Calculated results with some random noise added

{"formula": "wurtzite GaN", "case": "substitutional fluorine on the nitrogen sublattice next to magnesium substituting for gallium", "xc": "approximate HSE06", "binding energy at E_F = mid-gap [eV]": 1.6}
{"formula": "monoclinic ZrO2", "case": "Ta_Zr-V_Zr pair", "xc": "approximate HSE06", "remark": "the host may rearrange around Ta_Zr–v_Zr(0); the host may rearrange around v_Zr(-1); v_Zr can rearrange into a lower defect", "binding energy for Ta_Zr(+1) + v_Zr(-1) → Ta_Zr–v_Zr(0) [eV]": 0.53}
{"formula": "ferroelectric orthorhombic HfO2", "case": "Si_Hf-Zr_Hf complex", "xc": "approximate HSE06", "fixed-charge binding energy for Si_Hf(0) + Zr_Hf(0) → Si_Hf–Zr_Hf(0) [eV]": -0.43}
{"formula": "α-Al2O3", "case": "nearest-neighbour pair of Mg on the Al sublattice and the Hf_Al substitutional defect", "xc": "approximate HSE06", "equilibrium binding energy at mid-gap [eV]": 0.62}
{"formula": "diamond cubic Si", "case": "Au on Si's site next to Bi on Si's site", "xc": "approximate HSE06", "energy lowering upon pairing, Au_Si(0) + Bi_Si(+1) → Au_Si–Bi_Si(+1) [eV]": 0.34}
{"formula": "β-Ga2O3", "sg": "C2/m", "case": "Hf_Ga-V_Ga pair", "xc": "approximate HSE06", "remark": "Hf_Ga–v_Ga can rearrange into a lower defect; v_Ga can rearrange into a lower defect", "binding energy at E_F = the conduction band's bottom [eV]": 1.66}
{"formula": "bixbyite In2O3", "case": "single O interstitial and the Sn-on-In substitution side by side", "xc": "approximate HSE06", "complex binding energy for total charge -1 [eV]": 0.68}
{"formula": "wurtzite AlN", "case": "first-neighbour pair formed by substitutional Li on the Al site and substitutional Ga on the Al site", "xc": "approximate HSE06", "binding energy in the neutral charge state [eV]": 0.36}